Estimates from a network trained on simulations for possibly hypothetical materials (not simulated directly)

ML-r2SCAN gives Ca3Ag2Ga4 (C2/m) a bulk modulus of 53 GPa. ML-r2SCAN predicts that hexagonal Mg10Ge3Bi3 (#189) has a bulk modulus of 47 GPa.